These calculated values have been blurred a little, so none is exact

crystal & space group & system & functional & result \\
\hline
quartz (SiO$_{2}$) & #154 & F$_\text{O}$-V$_\text{Si}$ pair & approximate HSE & complex binding energy for F$_\text{O}^{+1}$ + V$_\text{Si}^{0}$ -> (F$_\text{O}$–V$_\text{Si}$)$^{+1}$ (isolated defects minus complex) 3.05 eV \\
GeO2 & P3121 & K migration by the interstitial mechanism, α-quartz, charge +1 & approximate r²SCAN & energy barrier for migration along [0 0 1] 0.23 eV \\